Estimated by a model fitted to DFT

## P63/mmc AuSn(10-10) on Pm-3m ScRh3(100)
surrogate r2SCAN+rVV10 results
work of separation: 2.78 J/m²

## β-Mn-type Mo3Al2C(110)/orthorhombic Sr3GeO(100) interface
surrogate r2SCAN+rVV10 results
remark: this method failed a lab check: work of separation
work of separation: 1.87 J/m²

## tetragonal WB(112)/cubic LuS(100) interface
surrogate r2SCAN+rVV10 results
work of separation: 2.36 J/m²

## F-43m ScNiSb(110) on Cmc21 BaMgF4(010)
surrogate r2SCAN+rVV10 results
work of separation: 0.86 J/m²

## Pm-3n V3Sn(100) on Im-3m W(100)
surrogate r2SCAN+rVV10 results
work of separation: 5.66 J/m²

## cubic ScPt3(110)/orthorhombic ScSi(010) interface
surrogate r2SCAN+rVV10 results
work of separation: 4.85 J/m²

## P4/mmm CoPt(001) on Im-3m V(100)
surrogate r2SCAN+rVV10 results
work of separation: 4.8 J/m²

## FeB-type TiB(001)/face-centered cubic Au(110) interface
surrogate r2SCAN+rVV10 results
work of separation: 3.74 J/m²

## tetragonal Y2BiO2(001)/face-centered cubic Pd(110) interface
surrogate r2SCAN+rVV10 results
work of separation: 3.62 J/m²

## tetragonal AlGaAs2(100) [zincblende (110)]/orthorhombic SrSnO3(010) interface
surrogate r2SCAN+rVV10 results
work of separation: 1.87 J/m²

## tetragonal ScPO4(110)/monoclinic Zn2V2O7(110) interface
surrogate r2SCAN+rVV10 results
work of separation: 0.68 J/m²

## monoclinic Hf2Te(100)/TiO2(101) [I41/amd] interface
surrogate r2SCAN+rVV10 results
remark: this method failed a lab check: work of separation
work of separation: 1.77 J/m²

## cubic PbTe(100)/hexagonal CdS(10-10) interface
surrogate r2SCAN+rVV10 results
work of separation: 0.46 J/m²

## WC-type ZrTe(11-20)/orthorhombic Ta5B6(010) interface
surrogate r2SCAN+rVV10 results
work of separation: 2.54 J/m²

## cubic LaRh2(100)/cubic KMgF3(100) interface
surrogate r2SCAN+rVV10 results
remark: this method failed a lab check: work of separation
work of separation: 0.87 J/m²

## pyrite-type PdAs2(110)/face-centered cubic Ag(110) interface
surrogate r2SCAN+rVV10 results
work of separation: 1.74 J/m²

## tetragonal BaCu2O2(001)/tetragonal Zn3P2(001) interface
surrogate r2SCAN+rVV10 results
work of separation: 1.28 J/m²

## cubic TaIr3(111)/hexagonal SrAg5(0001) interface
surrogate r2SCAN+rVV10 results
work of separation: 3.15 J/m²

## tetragonal Hf3Si2(110)/rhombohedral BaTiO3(11-20) interface
surrogate r2SCAN+rVV10 results
remark: this method failed a lab check: work of separation
work of separation: 2.69 J/m²

## D019 Ti3Al(0001)/hexagonal Co(0001) interface
surrogate r2SCAN+rVV10 results
work of separation: 4.78 J/m²

## face-centered cubic Pt(111)/wurtzite-stannite Cu2CdSiS4(010) interface
surrogate r2SCAN+rVV10 results
remark: this method failed a lab check: work of separation
work of separation: 1.44 J/m²

## tetragonal BaHI(001)/rhombohedral InSe(0001) interface
surrogate r2SCAN+rVV10 results
work of separation: 0.18 J/m²

## B-terminated aluminium diboride-type TaB2(0001)/CuZn(110) interface
surrogate r2SCAN+rVV10 results
remark: this method has passed no lab check, and failed one on pairs that react
work of separation: 2.56 J/m²

## hexagonal La10Si8O3(10-10)/tetragonal PdHg(101) interface
surrogate r2SCAN+rVV10 results
work of separation: 2.2 J/m²

## R-3m RbTmS2(10-14) on R-3m Ca2AsI(0001)
surrogate r2SCAN+rVV10 results
work of separation: 0.26 J/m²

## NaCl-type InTe(111)/cubic ScS(100) interface
surrogate r2SCAN+rVV10 results
work of separation: 0.94 J/m²

## Fm-3m CaTe(100) on F-43m InAs(110)
surrogate r2SCAN+rVV10 results
work of separation: 0.28 J/m²

## Pm-3m RuAl(111) on F-43m InP(111)A
surrogate r2SCAN+rVV10 results
remark: this method failed a lab check: work of separation
work of separation: 3.74 J/m²

## cubic ZrC(100)/cubic NdSe(100) interface
surrogate r2SCAN+rVV10 results
work of separation: 1.3 J/m²

## hexagonal SrPd5(10-10)/hexagonal WC(11-20) interface
surrogate r2SCAN+rVV10 results
work of separation: 3.96 J/m²

## MAX-phase V2GaC(0001)/cubic ScAl3(100) interface
surrogate r2SCAN+rVV10 results
work of separation: 4.25 J/m²

## tetragonal Cr5B3(101)/full-Heusler Co2FeAl(100) interface
surrogate r2SCAN+rVV10 results
work of separation: 5 J/m²